Surrogate-model predictions

NbIr (101)/AlPO4 (0001)
functional: ML-estimated r²SCAN+rVV10
remark: this method failed a lab check: work of separation
work of separation: 2.1 J/m²

Al(001) on InTaO4(−111) (wolframite structure)
functional: ML-estimated r²SCAN+rVV10
remark: this method failed a lab check: a work of adhesion's change between two substrates
work of separation: 1.53 J/m²